About these data: all values are estimated by a machine-learned model of the named method and are neither calculated nor measured. Some random noise has been added.

With the ML-DFT (r2SCAN) functional, the solute segregation energy (energy with the dopant at its preferred interface site less that with it in the semiconductor) for magnesium on a host lattice site at the plane of contact between Ta₅Si₃ and SiGe(001) (remark: an idealized interface) works out to about -1.9 eV.
In ML-DFT (r2SCAN), the segregation energy per atom (most stable interface position minus a position inside the semiconductor) associated with one arsenic atom in place of a host Ge atom sitting between the Ni₂B film and the Ge(111) surface (remark: an idealized interface) is -0.8 eV.
Turning to an interface between Rh₂Sn and Si(111) containing indium on a host lattice site (remark: an idealized interface), the ML-DFT (r2SCAN) interface segregation energy (referenced to the dopant inside the semiconductor, negative if the best interface site attracts it) amounts to about -1.22 eV.
In this work, the dopant segregation energy (positive if the dopant prefers the semiconductor interior to every interface site) for lithium at an interstitial site at the interface of ErSb on SiGe(110) (remark: an idealized interface) at the ML-DFT (r2SCAN) level is -1.0 eV.
Density functional theory with ML-DFT (r2SCAN) puts the segregation energy (negative when the best interface site is more stable than a site inside the semiconductor) for an extra iron atom between lattice sites where ZrGa meets Si(110) (remark: an idealized interface) at about -2.5 eV.
In ML-DFT (r2SCAN), the segregation energy per atom (most stable interface position minus a position inside the semiconductor) associated with the scandium interstitial at the buried interface of PtSn₄-covered Si(110) (remark: an idealized interface) is -2.22 eV.
Checked the ML-DFT (r2SCAN) interfacial segregation energy for selenium on a host lattice site at the junction of Zr₅Si₃ and Si(111) (remark: an idealized interface) and got -2.66 eV.
What does ML-DFT (r2SCAN) give for the interfacial dopant segregation energy of the gallium-on-Si substitution at the buried interface of Ba₀.₈La₀.₂O₁.₁-covered Si(001) (remark: an idealized interface; a learned potential made the glass)? about -0.2 eV.
ML-DFT (r2SCAN) predicts the segregation energy per dopant atom for gallium on the Si sublattice where SrGe (relaxed from COD 2311053) meets Si(110) (remark: an idealized interface) to be -0.6 eV.
For reference, the ML-DFT (r2SCAN) segregation energy per dopant atom for substitutional zinc on the Si site in the interfacial region of RhSb/Si(001) (remark: an idealized interface) is -1.6 eV.
We consider an extra copper atom between lattice sites at the interface of SiGe(001) with an overlayer of Nb₀.₉Ti₀.₁O₂.₄₅ (remark: an idealized interface; a learned potential made the glass), for which the ML-DFT (r2SCAN) minimum segregation energy (interface minus semiconductor interior, at the most favourable site) is -0.4 eV.
